crystal & case & method & remark & result \\
\hline
alpha-cuprous tetrachloroaluminate & S on the Cl site (S$_{\mathrm{Cl}}$) & ML-r2SCAN with HSE06 band edges & further charges may be stable & (0/+1) charge transition level above the VBM 0.42 eV \\
Al0.5Ga0.5N/Mg0.0625Zn0.9375O on Al0.1875Ga0.8125N(0001) & - & ML-HSE06 + spin-orbit coupling & this method failed a lab check & barrier height for holes going from Al$_{0.5}$Ga$_{0.5}$N to Mg$_{0.0625}$Zn$_{0.9375}$O -0.40 eV \\
bilayer of MnNiS$_4$ & - & ML-r2SCAN+rVV10 & this method failed a lab check & work of adhesion (W$_{ad}$) 0.405 J/m² \\
Hg$_{0.25}$Cd$_{0.5}$Mg$_{0.25}$S$_{0.5}$Se$_{0.375}$Te$_{0.125}$–InSb heterointerface on ZnTe(001) & - & ML-HSE06 + spin-orbit coupling & this method failed a lab check & barrier height for holes going from Hg$_{0.25}$Cd$_{0.5}$Mg$_{0.25}$S$_{0.5}$Se$_{0.375}$Te$_{0.125}$ to InSb -1.65 eV \\